Machine-learning estimates, not calculations

a film of SrV₂O₆ (001) on cubic CdSe (110) was studied in estimated r²SCAN+rVV10, where its separation work equals 0.28 J/m2.